# Values estimated by a neural network for real and hypothetical materials (not calculations)

amorphous Si67Ta22Sc11 oxide was studied in ML-r2SCAN meta-GGA (remark: a learned potential made the glass), where its predicted E_g including tail states equals 4.04 eV.
Dy on Se's site in Sr8Dy9In3As4Se20 in Imm2 was studied in an ML model of the study of a defect (r2SCAN, against HSE06's band edges, with one trapped carrier's self-interaction removed) (remark: further charges may be stable), where its defect formation energy (DFE) with E_F at the center of the band gap, under defect-favoring growth conditions equals 3.25 eV.